Rough figures, taken from calculations and perturbed at random.

Q: What is the approximate r2SCAN meta-GGA migration barrier for 3D diffusion for interstitial P diffusion in rhombohedral YOF (R-3m, q=-1)? A: 1.20 eV.
Result for interstitial As diffusion in ordered ferroelectric HfZrO4 (Pc, q=+5), approximate r2SCAN meta-GGA level, E_mig along [1 0 0]: about 2.20 eV.
At the approximate HSE06 hybrid DFT level, the migration barrier for 3D diffusion for interstitial Ta diffusion in ordered zincblende SiGe (F-43m, q=+1, unpaired electrons: 2) is 2.18 eV.
As for interstitial As diffusion in orthorhombic Si2N2O (Cmc21, q=-1), the E_mig along [0 0 1] with approximate r2SCAN meta-GGA comes out at about 0.73 eV.
For reference, the approximate r2SCAN meta-GGA migration barrier for 3D diffusion for As migration by the interstitial mechanism in Si (Fd-3m, diamond-cubic, charge +1) (remark: In r2SCAN a form with the displaced host atom further from the guest, or the host further rearranged, lies up to 0.1 eV below the lowest compact form) is 0.10 eV.
In approximate HSE06 hybrid DFT, the migration barrier in the (-1 0 2) plane associated with interstitial Mg diffusion in monoclinic HfO2 (P21/c, q=+2) is 2.21 eV.
The migration barrier for 3D diffusion that approximate HSE06 hybrid DFT assigns to interstitial Sn diffusion in diamond-cubic C (Fd-3m, q=0, unpaired electrons: 2) (remark: If the spin changes on the way, to 0 unpaired electrons, the barrier in r2SCAN could be as low as 5.76 eV; If the spin changes on the way, to 0 unpaired electrons, the barrier in HSE06 could be as low as 5.79 eV; In r2SCAN, in the smaller cell, this record's own spin lies at only 5.92 eV at the highest saddle of the path with 0 unpaired electrons) is 7.0 eV.
With the approximate r2SCAN meta-GGA functional, the migration barrier for 3D diffusion for vacancy-assisted diffusion of substitutional Cl on O sites in zircon-type HfSiO4 (I41/amd, q=+3) works out to about 3.59 eV.
Entry for interstitial Pd diffusion in GaP (q=0): approximate r2SCAN meta-GGA migration barrier for 3D diffusion = 0.13 eV.
The approximate r2SCAN meta-GGA prediction for the migration barrier for 3D diffusion of Hf migration by the interstitial mechanism in LaAlO3 (R-3c, rhombohedral, charge +2, unpaired electrons: 2) (remark: In HSE06 the form with 0 unpaired electrons is 0.05 eV lower, and its own barrier is 2.66 eV) is 1.95 eV.
For vacancy-assisted diffusion of substitutional Hf on B sites in zincblende BAs (F-43m, q=-2) (remark: In r2SCAN the search met a form with two or more host atoms on other elements' sites, 1.5 eV under the path's top; In r2SCAN, at the lowest form, the triplet lies only +0.37 eV from the closed shell before it relaxes, and it has a path only in the smaller cell), the migration barrier for 3D diffusion expected from approximate HSE06 hybrid DFT is 3.09 eV.
In the case of vacancy-assisted diffusion of substitutional Al on Ni sites in Ni, the migration barrier for 3D diffusion from approximate r2SCAN meta-GGA is 1.06 eV.
Modelling interstitial Cl diffusion in tetragonal SnO (P4/nmm, q=-1) with approximate HSE06 hybrid DFT, one finds that the migration barrier in the (0 0 1) plane is about 0.1 eV.
Entry for interstitial P diffusion in ZnO (q=+5) (remark: r2SCAN's barrier changed by +0.45 eV from the smaller supercell to the larger, so it may not be converged in the cell's size; In r2SCAN another form that isn't compact lies up to 0.2 eV below the one that the barrier counts from): approximate HSE06 hybrid DFT migration barrier for 3D diffusion = 2.97 eV.
